Machine-learning estimates, not calculations

Calculations on cubic ZnS (111)A on top of rhombohedral GeSb2Te4 (0001) with ML-predicted r2SCAN+rVV10 yield a separation work of 0.25 J m⁻².

With ML-predicted r2SCAN+rVV10, we obtain for cubic ScSe (100) on top of α-B6O (0001) (remark: this method failed a lab check: work of separation) a separation work of 2.21 J m⁻².